Machine-learning estimates, not calculations

## SiO2, Br on the O site paired with a O vacancy, q = +1, α-quartz
surrogate HSE06 results
energy barrier for diffusion (excluding formation): 5.1 eV

## 4H-SiC, nearest-neighbour pair of interstitial Cr and Ge occupying one Si site
ML-predicted HSE06 results
remark: shallow levels aren't counted
transition level above valence band (0/-1): 2.96 eV

## wurtzite GaN, nearest-neighbor pair of substitutional hafnium on the gallium sublattice and a B_Ga substitution
surrogate HSE06 results
binding energy with pair and constituents neutral: 0.16 eV

## beta-Ga2O3 (C2/m), Re replacing a Ga atom beside Mn substituting for Ga
surrogate HSE06 results
binding energy evaluated at the host's own trapped hole's level: -1.76 eV

## monoclinic HfO2 (P21/c), Cu at a Hf site next to interstitial Li
ML-HSE06 results
binding energy with pair and constituents neutral: 5.7 eV

## wurtzite ZnO (P63mc), nearest-neighbor pair of Nb on the Zn site and substitutional Na on the Zn sublattice
ML-predicted HSE06 results
binding energy (positive if they attract) (Na_Zn(-1) + Nb_Zn(+1) → Na_Zn–Nb_Zn(0)): 0.58 eV

## α-Al2O3, Sn on the Al sublattice and one F atom in an interstitial position on neighbouring sites
ML-predicted HSE06 results
binding energy (positive if they attract) (between neutral defects): 4.87 eV

## ZB GaAs, substitutional Y on the Ga site and W on the Ga sublattice on neighbouring sites
ML-estimated HSE06 results
remark: shallow levels aren't counted
transition level above valence band (+2/+1): 0.38 eV

## InP, Sc_int(+3), zinc-blende
ML-r2SCAN results
migration barrier: 1.66 eV

## zinc-blende ZnS, one Re atom in place of a host Zn atom as a nearest neighbour of substitutional Ta on the Zn site
surrogate HSE06 results
remark: shallow levels aren't counted
+3/+2 level, VBM-referenced: 0.23 eV

## anatase TiO2, Nb replacing a Ti atom paired with Si on the Ti site
ML-HSE06 results
remark: shallow levels aren't counted
transition level above valence band (+2/+1): 0.59 eV

## zinc-blende CdTe, I on Te's site next to interstitial Na
estimated HSE06 results
remark: shallow levels aren't counted
transition level above valence band (+2/0): 1.42 eV

## C (Fd-3m), interstitial C next to interstitial Li
ML-HSE06 results
binding energy (positive if they attract) (C_i(0) + Li_i(+1) → C_i–Li_i(+1)): 2.14 eV

## Hf0.5Zr0.5O2 in hafnia's polar orthorhombic form, with Hf and Zr in alternate (001) planes, Te_O substitutional defect immediately neighbouring substitutional Zn on the Hf site
estimated HSE06 results
remark: shallow levels aren't counted
+4/+2 level, VBM-referenced: 1.55 eV

## 2H-WSe2 (P63/mmc), Sr_W-Ti_W complex
ML-HSE06 results
charge-conserving binding energy for Sr_W(-1) + Ti_W(-1) → Sr_W–Ti_W(-2): 0.47 eV

## β-Si3N4, magnesium replacing a silicon atom paired with substitutional zirconium on the silicon sublattice
surrogate HSE06 results
remark: shallow levels aren't counted
ε(-1/-2) referenced to the valence band edge: 1.52 eV

## monoclinic ZrO2, Ta occupying one Zr site next to the As_O substitutional defect
ML-predicted HSE06 results
remark: shallow levels aren't counted
+4/+3 charge-state transition energy above the VBM: 1.91 eV

## rutile SnO2, Zr in interstitial configuration [+3]
estimated r2SCAN results
rate-limiting migration barrier: 1.1 eV

## wurtzite AlN, nearest-neighbor pair of interstitial Cl and As in place of one N atom
ML-estimated HSE06 results
remark: shallow levels aren't counted
+3/+2 charge-state transition energy above the VBM: 0.37 eV

## hexagonal BN, Ta_B substitution next to interstitial Ni
ML-predicted HSE06 results
binding energy of the +1 complex: 1.56 eV

## 2H-WS2, empty W lattice site with the F_S substitutional defect as its nearest neighbour
estimated HSE06 results
energy lowering upon pairing, F_S(0) + v_W(-1) → F_S–v_W(-1): 2.43 eV

## bixbyite In2O3 (Ia-3), Ca_In-N_O pair
surrogate HSE06 results
remark: shallow levels aren't counted
+4/+3 level below the conduction band minimum: 1.71 eV

## ZrSiO4, +1 state of Lu interstitial, zircon-type
ML-estimated r2SCAN results
activation energy for migration: 0.35 eV

## SnO, substitutional Br on the O sublattice diffusing with a O vacancy in the +3 charge state, tetragonal
estimated r2SCAN results
long-range migration barrier: 1.55 eV

## antiferrodistortive SrTiO3, Mo_Sr-V_Ti complex
ML-HSE06 results
binding energy (Fermi level at the conduction band's bottom): 0.16 eV

## diamond cubic Si (Fd-3m), interstitial Fe beside Ti on the Si site
ML-HSE06 results
binding energy for Ti_Si(0) + Fe_i(+1) → Ti_Si–Fe_i(+1): 0.31 eV

## MgO (Fm-3m), Sr_Mg-N_i pair
estimated HSE06 results
pair binding energy (Sr_Mg(0) + N_i(-1) → Sr_Mg–N_i(-1)): 0.24 eV

## hafnon (hafnium silicate), Si-site Sn next to a vanadium interstitial defect
ML-predicted DFT-HSE06 results
binding energy (positive if they attract) (Sn_Si(-2) + vanadium_i(-1) → Sn_Si–vanadium_i(-3)): 0.42 eV